Surrogate-model predictions for materials that may not exist.

At the ML model of a dielectric-dependent hybrid + SOC level, Sr0.5Ca0.5HfO3/La0.5Y0.5ScO3 on Ba0.5Ca0.5TiO3(001) (remark: this method failed a lab check) shows an electron barrier from the first layer into the second of 0.48 eV.

At the ML model of a dielectric-dependent hybrid + SOC level, the interface of Sr0.5Pb0.5HfO3 with Sr0.5Pb0.5SnO3 grown on BaSnO3(001) (remark: this method failed a lab check) shows an electron barrier from the first layer into the second of -1.62 eV.

At the ML model of a dielectric-dependent hybrid + SOC level, the interface of β-(Al0.75Ga0.25)2O3 with β-Al0.75In0.5Ga0.75O3 grown on β-Al0.75Ga1.25O3(−201) (remark: this method failed a lab check) shows an electron barrier from the first layer into the second of -1.16 eV.

At the ML model of a dielectric-dependent hybrid + SOC level, the interface of KNbO3 with Sr0.5Pb0.5Sn0.75Ti0.25O3 grown on KNbO3(001) (remark: this method failed a lab check) shows an electron barrier from the first layer into the second of 1.71 eV.

According to an ML model of a dielectric-dependent hybrid + SOC, the interface of YLuO3 with Ba0.5Ca0.5SnO3 grown on KTaO3(001) (remark: this method failed a lab check) has an electron barrier from the first layer into the second of -3.36 eV.

According to an ML model of a dielectric-dependent hybrid + SOC, Sr0.5Ca0.5HfO3/LaInO3 on PrScO3(001) (remark: this method failed a lab check) has an electron barrier from the first layer into the second of -0.87 eV.

At the ML model of a dielectric-dependent hybrid + SOC level, the interface of β-Al0.75In0.5Ga0.75O3 with β-(Al0.75In0.25)2O3 grown on β-Al0.75Ga1.25O3(−201) (remark: this method failed a lab check) shows an electron barrier from the first layer into the second of 0.84 eV.

At the ML model of a dielectric-dependent hybrid + SOC level, the interface of KTaO3 with SrTi0.25Ge0.75O3 grown on SrSnO3(001) (remark: this method failed a lab check) shows an electron barrier from the first layer into the second of 0.20 eV.